Estimated by a model fitted to DFT

According to ML-estimated HSE06, F on P's site next to Ge on In's site in zinc-blende InP has a binding energy (positive if they attract) (between neutral defects) of 0.84 eV.

At the ML-estimated HSE06 level, C on the As sublattice with F occupying one As site as its nearest neighbour in zinc-blende GaAs shows a binding energy (positive if they attract) (C_As(-1) + F_As(+1) → C_As–F_As(0)) of 0.43 eV.

At the ML-predicted HSE06 level, Mo on B's site next to Ta on B's site in zinc-blende BAs shows a binding energy at E_F = the conduction band's bottom of 0.51 eV.

At the ML-HSE06 level, an As_N substitution paired with Zr at an Al site in wurtzite AlN shows a charge-neutral pair binding energy of 0.41 eV.

At the estimated HSE06 level, a K atom at an interstitial site beside Y substituting for Hf in HfZrO4 in Pc (an ordered alloy) shows a pair binding energy at total charge +1 of 0.13 eV.

At the ML-predicted HSE06 level, C at a site normally held by Y next to the Li interstitial in cubic Y2O3 in Ia-3 shows a binding energy of the -2 complex of 2.16 eV.

At the surrogate HSE06 level, interstitial Cl next to one C atom in place of a host Se atom in zinc-blende ZnSe in F-43m shows a fixed-charge binding energy for C_Se(-1) + Cl_i(0) → C_Se–Cl_i(-1) of 1.56 eV.

According to surrogate HSE06, As on Ga's site next to Ba on Zn's site in crystalline InGaZnO4, with Ga and Zn ordered in rows has a binding energy, neutral complex from neutral partners of 0.2 eV.